Surrogate-model predictions

| crystal | space group | system | method | remark | result |
|---|---|---|---|---|---|
| Nb | - | Ru_Nb with a neighbouring V_Nb, bcc | estimated r2SCAN | - | hopping barrier for long-range diffusion 1.51 eV |
| low quartz (SiO2) | - | nearest-neighbour configuration of one Al atom in place of a host Si atom and the H_i defect | estimated HSE06 | shallow levels aren't counted | transition level for +1/0 relative to the VBM 0.15 eV |
| C | - | C-site Ni with an adjacent C vacancy carrying total charge -2, diamond-cubic | surrogate r2SCAN | - | long-range migration barrier 6.88 eV |
| β-Si3N4 | P63/m | nearest-neighbor pair of Sn in place of one Si atom and Si replacing a N atom | ML-estimated HSE06 | shallow levels aren't counted | +3/+2 level, VBM-referenced 1.05 eV |